Estimates for ideal, clean interfaces

film of WC-type ZrTe (101̄0) on orthorhombic Y₄C₅ (100)
functional: surrogate r2SCAN+rVV10
separation work: 1.2 J/m^2

Pm-3m Pd3Sn(111) on P63/mmc AlTi4N3(0001)
functional: surrogate r2SCAN+rVV10
separation work: 4.3 J/m^2

TiAl (101)/TaN-ended Ta₂N (1̄21̄1) (ε-Fe2N structure) stack
functional: surrogate r2SCAN+rVV10
remark: this method has passed no lab check, and failed one on pairs that react
ideal work of separation (W_sep): 3.9 J/m^2

film of orthorhombic YGe₃ (010) on orthorhombic PtGe₂ (110)
functional: surrogate r2SCAN+rVV10
separation work: 2.3 J/m^2

film of cubic GeTe (110) on monoclinic InTaO₄ (110)
functional: surrogate r2SCAN+rVV10
separation work: 0.6 J/m^2

P2/c InTaO4(010) on R-3m Bi2Se3(0001)
functional: surrogate r2SCAN+rVV10
separation work: 0.3 J/m^2

CuZn (110)/Si-ended La₂SiO₅ (010) (X1 oxyorthosilicate structure) stack
functional: surrogate r2SCAN+rVV10
remark: this method failed a lab check: a work of adhesion's change between two substrates
ideal work of separation (W_sep): 0.7 J/m^2

film of orthorhombic MoO₃ (100) on monoclinic As₂Te₃ (001)
functional: surrogate r2SCAN+rVV10
separation work: 0.3 J/m^2

Pnma SrNbO3(100) on Pnma LaScO3(100)
functional: surrogate r2SCAN+rVV10
remark: this method failed a lab check: work of separation
separation work: 2.9 J/m^2

film of cubic LaCd (100) on body-centered cubic Na (100)
functional: surrogate r2SCAN+rVV10
separation work: 0.8 J/m^2

film of trigonal Ti₂O (0001) on yellow TlI (001)
functional: surrogate r2SCAN+rVV10
remark: this method failed a lab check: work of separation
separation work: 1.5 J/m^2

P-6m2 MoP(0001) on Fm-3m DyH2(111)
functional: surrogate r2SCAN+rVV10
separation work: 2.9 J/m^2

film of cuprite Cu₂O (111) on trigonal ZrSe₂ (0001)
functional: surrogate r2SCAN+rVV10
separation work: 0.6 J/m^2

Cmc21 Sr2Nb2O7(010) on F-43m YNiBi(110)
functional: surrogate r2SCAN+rVV10
separation work: 1 J/m^2

Pb(111) on ZnF2(100) (rutile structure)
functional: surrogate r2SCAN+rVV10
remark: this method has passed no lab check, and failed one on pairs that react
ideal work of separation (W_sep): 0.4 J/m^2

film of cubic TiN (100) on monoclinic TaSe₃ (001)
functional: surrogate r2SCAN+rVV10
separation work: 1 J/m^2

film of face-centered cubic Pb (100) on 413 MAX phase AlTi₄N₃ (0001)
functional: surrogate r2SCAN+rVV10
separation work: 2.6 J/m^2

film of C11b TaNi₂ (001) on orthorhombic V₃B₄ (001)
functional: surrogate r2SCAN+rVV10
separation work: 5 J/m^2

P42/mnm MgF2(110) on Fm-3m RbCl(110)
functional: surrogate r2SCAN+rVV10
separation work: 0.6 J/m^2

film of Cu3Au-type HfIr₃ (111) on orthorhombic BiTaO₄ (010)
functional: surrogate r2SCAN+rVV10
remark: this method failed a lab check: work of separation
separation work: 1.5 J/m^2

film of cubic SrTiO₃ (100) on tetragonal MnO₂ (100)
functional: surrogate r2SCAN+rVV10
separation work: 1.2 J/m^2

film of tetragonal Fe₂B (101) on monoclinic Ba₃P₁₄ (010)
functional: surrogate r2SCAN+rVV10
remark: this method failed a lab check: work of separation
separation work: 2.1 J/m^2

film of orthorhombic Li₂PdO₂ (001) on α-SeO₂ (100)
functional: surrogate r2SCAN+rVV10
separation work: 0.6 J/m^2

Pnma YAlO3(110) on P-31m PbSb2O6(11-20)
functional: surrogate r2SCAN+rVV10
separation work: 2.6 J/m^2